Surrogate-model predictions

Q: What does ML-predicted r2SCAN+rVV10 give for Pt3Ge (101)/scandium oxysulfide (0001) (remark: this method failed a lab check: work of separation)?
A: The work of separation per unit area is 0.85 J m-2.

Q: What does ML-predicted r2SCAN+rVV10 give for iron (110)/zirconium digermanide (021)?
A: The work of separation per unit area is 2.91 J m-2.

Q: What does ML-predicted r2SCAN+rVV10 give for copper (100)/Nb2Se (100)?
A: The work of separation per unit area is 2.23 J m-2.

Task: estimate the ML-predicted r2SCAN+rVV10 result for Pm-3m HoRh(110) on I41/amd Sn(110).
Answer: work of separation per unit area 2.24 J m-2

Task: estimate the ML-predicted r2SCAN+rVV10 result for a chromium (110) coating on diamond-type carbon (111) (remark: this method failed its lab check).
Answer: interface separation energy 2.8 J m-2

Q: What does ML-predicted r2SCAN+rVV10 give for zirconium (0001)/platinum (100)?
A: The work of separation per unit area is 6.58 J m-2.

Q: What does ML-predicted r2SCAN+rVV10 give for Pm-3m SmRh(100) on Cmcm ZrSi2(010)?
A: The work of separation per unit area is 4.78 J m-2.

Task: estimate the ML-predicted r2SCAN+rVV10 result for iridium (110)/strontium stannate (001) (remark: this method failed a lab check: work of separation).
Answer: work of separation per unit area 2.38 J m-2

Q: What does ML-predicted r2SCAN+rVV10 give for I4/mcm Hf2Ge(112) on Pm-3m TiRu(100)?
A: The work of separation per unit area is 4.66 J m-2.

Q: What does ML-predicted r2SCAN+rVV10 give for TaNi2 (112)/AuSn4 (010)?
A: The work of separation per unit area is 2.78 J m-2.

Q: What does ML-predicted r2SCAN+rVV10 give for Co2FeAl (100)/copper vanadium selenide (100) (remark: this method failed a lab check: work of separation)?
A: The work of separation per unit area is 1.7 J m-2.

Q: What does ML-predicted r2SCAN+rVV10 give for PrCd (100)/Ca3SnO (110) (remark: this method failed a lab check: work of separation)?
A: The work of separation per unit area is 1.32 J m-2.